Provenance: each value below was estimated by a machine-learned model emulating the named method, and none was calculated or measured. Some random noise has been added.

What does ML-HSE06 give for the neutral-state binding energy of the nearest-neighbour pair of Cr occupying one Ga site and Nb at a site normally held by In in InGaAs2 (P-4m2)? 0.6 eV.
The ML-r2SCAN functional places the best-site segregation energy for the CoSi2/Si(111) heterointerface hosting interstitial Ag (remark: an idealized interface) at -0.6 eV.
Estimated interfacial work of separation (both surfaces relaxed, impurity retained by the one that binds it more strongly) for Sn(100) deposited over B at 1/2 monolayer coverage on antifluorite-type Li2O(111) (remark: not checked against measurements) (ML-r2SCAN): 0.5 J/m2.
Going by ML-HSE06, the total complex binding energy (summed formation energies of the neutral constituents minus that of the neutral cluster) for a vacancy decorated with one Al and one Bi on adjacent substitutional sites in Ge (Fd-3m) should be 2.2 eV.
For a defect pair in wurtzite BeO with substitutional N on the O site next to Te substituting for O, the binding energy (cost of moving the two defects far apart, all species neutral) expected from ML-HSE06 is 2.65 eV.
We consider a film of Cd(0001) on litharge-type SnO(001) with H at an areal density of 6.1 nm^-2 at the interface (remark: not checked against measurements), for which the ML-r2SCAN work of separation (relaxed, with the impurity staying on whichever surface gives the lower energy) is 0.2 J/m².
Our ML-HSE06 estimate of the defect-pair binding energy for substitutional B on the Si site in the first coordination shell of Au on the Si sublattice in β-Si3N4 (remark: all defects neutral) is 2.1 eV.
ML-r2SCAN predicts the interface segregation energy for one Ni atom in an interstitial position where Mo3Ge (A15) meets Ge(110) (remark: an idealized interface) to be -1.9 eV.
Method: ML-r2SCAN; property: relaxed work of separation (cost per unit area of detaching the film, with the impurity on the more favourable face); structure: an interface holding Mn at 7.5 atoms per nm² between NiAl(110) and ZrC(001) (rock salt structure) (remark: not checked against measurements); value: 2.77 J/m2.
